Estimates from a network trained on simulations for known or invented materials (not first-principles results).

Within ML-r2SCAN, titanium dissolved at low concentration in α-tantalum metal is found to have an enthalpy of solution from the pure element of 0.30 eV.
Within ML-r2SCAN+rVV10 with HSE06 band edges, P-62m TaN(11-20) on Pmc21 InGaN2(100) [wurtzite (11-20)] (remark: this method failed a lab check) is found to have an E$_{c}$ − E$_{F}$ at the interface of -0.01 eV.
Within ML-r2SCAN, Na$_{6}$Hf$_{9}$Zr$_{8}$Ti$_{4}$Sn$_{9}$ (P4/nmm) is found to have a formation enthalpy of -0.40 eV/atom.
ZrNiFeW metallic glass (atomic ratio Zr:Ni:Fe:W = 51:28:14:7) was studied in ML-r2SCAN (remark: a learned potential made the glass), where its ΔE$_{f}$ equals -0.07 eV/atom.